Surrogate-model predictions

Q: What does estimated r²SCAN+rVV10 give for magnesium (10-10) on a ZrMo2 (111) substrate?
A: The work of separation is 3.3 J/m².

Q: What does estimated r²SCAN+rVV10 give for gold (110) on a gallium (100) substrate?
A: The work of separation is 2.1 J/m².

Q: What does estimated r²SCAN+rVV10 give for silver (111) on a CoGa3 (111) substrate?
A: The work of separation is 1.9 J/m².

Q: What does estimated r²SCAN+rVV10 give for Re(0001) on NaF(110) (rock salt structure) (remark: this method failed a lab check: a work of adhesion's change between two substrates)?
A: The work of separation is 0.5 J/m².

Task: estimate the estimated r²SCAN+rVV10 result for the Pt3Sn (111)/B-terminated aluminium diboride-type vanadium diboride (0001) interface (remark: this method has passed no lab check, and failed one on pairs that react).
Answer: work of separation 2.9 J/m²

Q: What does estimated r²SCAN+rVV10 give for LaNi2 (110) on a titanium (0001) substrate?
A: The work of separation is 3.7 J/m².

Task: estimate the estimated r²SCAN+rVV10 result for titanium disilicide (010) (Cmcm) on a Nb3Te4 (10-10) substrate.
Answer: work of separation 2 J/m²

Task: estimate the estimated r²SCAN+rVV10 result for Pnma Cr3C2(100) on P213 PdGa(100).
Answer: work of separation 3.1 J/m²

Task: estimate the estimated r²SCAN+rVV10 result for indium (110) on a Na2PtO2 (001) substrate (remark: this method failed a lab check: work of separation).
Answer: work of separation 0.6 J/m²

Q: What does estimated r²SCAN+rVV10 give for copper (110) on a Zr5Te4 (100) substrate?
A: The work of separation is 1.1 J/m².

Q: What does estimated r²SCAN+rVV10 give for Fm-3m Pt(111) on Pm-3m NbRh3(100)?
A: The work of separation is 5.3 J/m².

Task: estimate the estimated r²SCAN+rVV10 result for tantalum digermanide (10-10) on a titanium aluminide (101) substrate.
Answer: work of separation 3.4 J/m²

Task: estimate the estimated r²SCAN+rVV10 result for P4/mmm TaRu(101) on Fm-3m KCl(100) (remark: this method failed a lab check: work of separation).
Answer: work of separation 0.7 J/m²

Q: What does estimated r²SCAN+rVV10 give for copper (100) on a Bi2Te2Se (0001) substrate (remark: this method failed a lab check: work of separation)?
A: The work of separation is 1.1 J/m².

Task: estimate the estimated r²SCAN+rVV10 result for TbZn (100) on a ditantalum boride (001) substrate.
Answer: work of separation 3.7 J/m²

Task: estimate the estimated r²SCAN+rVV10 result for the lithium (110)/wolframite-type indium tantalate (010) interface (remark: this method failed a lab check: a work of adhesion's change between two substrates).
Answer: work of separation 2.5 J/m²

Q: What does estimated r²SCAN+rVV10 give for the strontium (001)/C40-type vanadium disilicide (0001) interface (remark: this method has passed no lab check, and failed one on pairs that react)?
A: The work of separation is 1.4 J/m².

Q: What does estimated r²SCAN+rVV10 give for niobium (111) on a Nb2B3 (010) substrate?
A: The work of separation is 4.3 J/m².

Q: What does estimated r²SCAN+rVV10 give for I41/amd Mo2N(001) on P3121 BaZnO2(10-12) (remark: this method failed a lab check: work of separation)?
A: The work of separation is 1.8 J/m².

Task: estimate the estimated r²SCAN+rVV10 result for ScNi2 (100) on a niobium arsenide (001) substrate.
Answer: work of separation 4.5 J/m²

Q: What does estimated r²SCAN+rVV10 give for P63/mmc V2AlC(10-10) on I4/mmm Pa(110)?
A: The work of separation is 3.1 J/m².

Q: What does estimated r²SCAN+rVV10 give for titanium diantimonide (110) on a germanium (110) substrate (remark: this method failed a lab check: work of separation)?
A: The work of separation is 1.8 J/m².

Task: estimate the estimated r²SCAN+rVV10 result for copper diselenide (101) on a zirconium tritelluride (001) substrate.
Answer: work of separation 0.3 J/m²

Task: estimate the estimated r²SCAN+rVV10 result for rubidium hydride (100) on a SrN6 (001) substrate.
Answer: work of separation 0.4 J/m²